{"compound": "InSn2O3(BO3)", "space_group": "P21/c", "method": "ML-r²SCAN+rVV10", "energy of formation [eV/atom]": -1.93}
{"compound": "TiNbZnGe", "space_group": "P-6m2", "method": "ML-r2SCAN meta-GGA", "estimated band gap [eV]": 0.00}
{"compound": "Hf (hafnium)", "space_group": "P6_3/mmc", "system": "isolated Te solute atom", "method": "ML-r2SCAN meta-GGA", "heat of solution from its element [eV]": -0.29}
{"compound": "monolayer MoSe2 supported on Mg(0001)", "method": "ML-r²SCAN+rVV10 with HSE06 band edges", "remark": "this method failed a lab check", "electron barrier [eV]": 0.54}
{"compound": "two-layer TaAgAs2S6 slab", "method": "ML-r²SCAN+rVV10", "remark": "this method failed a lab check", "work of separation [J/m²]": 0.285}
{"compound": "Ge23Sb4Se73 glass", "method": "ML-HSE06 hybrid DFT", "remark": "a learned potential made the glass", "estimated gap without tail states [eV]": 2.31}
{"compound": "Sb3Y–a-Al2O3 interface", "method": "ML-r2SCAN meta-GGA", "remark": "a learned potential made the glass; this method failed a lab check", "effective work function [eV]": 4.03}
{"compound": "Fm-3m BaS(100) on P-3m1 SrZn2P2(0001)", "method": "ML-r²SCAN+rVV10 with HSE06 band edges", "valence offset (film less substrate) [eV]": -1.57}
{"compound": "amorphous Bi37Se63", "method": "ML-r2SCAN meta-GGA", "remark": "a learned potential made the glass", "static dielectric constant": 26.5}
{"compound": "BiFeMnO7Sb", "space_group": "P2_1", "method": "ML-r²SCAN+U and HSE06", "static permittivity": 24.0}
{"compound": "film of AgCl(100) on orthorhombic CsPbBr3(010)", "method": "ML-r²SCAN+rVV10 with HSE06 band edges", "valence offset (film less substrate) [eV]": -0.60}
{"compound": "4H SiC(11-20)/CaSb2O6(10-11) interface", "method": "ML-r²SCAN+rVV10", "remark": "this method failed a lab check", "work of separation [J/m²]": 2.26}
{"compound": "Ge9Hf4Ta11", "space_group": "P2_1/c", "method": "ML-r2SCAN meta-GGA", "shear modulus [GPa]": 106}
{"compound": "H3NiNp(221) slab", "space_group": "Pm-3m", "method": "ML-r2SCAN meta-GGA", "adsorption energy of H by r2SCAN [eV]": -0.50}
{"compound": "Au(001) on AlN(10−10)", "method": "ML-r²SCAN+rVV10", "remark": "this method failed a lab check", "work of separation [J/m²]": 1.90}
{"compound": "GaAs/Cd0.6875Zn0.3125S heterojunction (substrate: In0.625Al0.375As(001))", "method": "ML-HSE06 with spin–orbit coupling", "remark": "this method failed a lab check", "electron barrier from the first layer into the second [eV]": 0.02}
{"compound": "CoHTi(100) slab", "space_group": "Pmma", "method": "ML-r2SCAN meta-GGA", "work function [eV]": 4.30}
{"compound": "Ag2MgF6", "space_group": "P42/mnm", "method": "ML-HSE06 hybrid DFT", "estimated band gap [eV]": 1.82}
{"compound": "B2Fe6Ga(112) slab", "space_group": "Cmmm", "method": "ML-RPBE", "adsorption energy of H by RPBE [eV]": -0.61}
{"compound": "CdCl3PSr2", "space_group": "Pna2_1", "method": "ML-r²SCAN and r²SCAN+rVV10", "static permittivity": 9.4}
{"compound": "PbTiO3/YScO3 heterojunction (substrate: PbZrO3(001))", "method": "an ML model of a dielectric-dependent hybrid with spin–orbit coupling", "remark": "this method failed a lab check", "hole barrier from the first layer into the second [eV]": 0.99}
{"compound": "MoNb2C2", "space_group": "Immm", "system": "neutral C vacancy, C-rich", "method": "ML-r2SCAN meta-GGA", "defect formation energy [eV]": 1.66}
{"compound": "BaCa2Se4Sn(011) slab", "space_group": "Fmm2", "method": "ML-r2SCAN meta-GGA", "surface energy [J/m2]": 0.39}
{"compound": "Ni3B on c-BN(110)", "method": "ML-r²SCAN with HSE06 band edges", "remark": "this method failed a lab check", "electron barrier [eV]": 2.83}